Surrogate-model predictions

| formula | method | remark | work of separation W_sep [J m⁻²] |
|---|---|---|---|
| F-43m AlP(111)A on F-43m GaAs(111)B | estimated r2SCAN+rVV10 | - | 2.7 |
| FeNi3(110) deposited on Zn2SnO4(010) [spinel (110)] | estimated r2SCAN+rVV10 | this method failed a lab check: work of separation | 2.69 |